However they are worded, all statements below give machine-learned estimates of the named method's results, not calculations or measurements. Some random noise has been added.

Evaluating the relaxed separation work (lower of the values for leaving the impurity on the film or on the substrate) for the interface between Sn(100) and V-ended V2AlC(0001) (211 MAX structure) containing 7.8 S atoms per square nanometre (remark: not checked against measurements) with estimated r2SCAN gives 0.04 J/m².
Here the work of separation for Bi(0001) in contact with fluorite-type NiSi2(110) across an interface containing Cl at a dose of 1.4e15 cm^-2 (remark: this method has passed no lab check, and failed one on pairs that react) is given by estimated r2SCAN+rVV10 as 1.4 J/m2.
Turning to one O atom in an interstitial position and Sb on the N sublattice in adjacent positions in the cubic BN lattice (remark: all defects neutral), the estimated HSE06 defect-defect binding energy amounts to 1.7 eV.
The entry for one Co atom in an interstitial position and interstitial Ta on neighbouring sites in bulk 2H-WSe2 records the estimated HSE06 pair binding energy (energy of the isolated neutral defects minus that of the neutral pair) as 1.61 eV.
The estimated r2SCAN bulk-to-interface segregation energy for an interface between NbCr2 and Si(001) containing Be on a host lattice site (remark: an idealized interface) is about -2.0 eV.
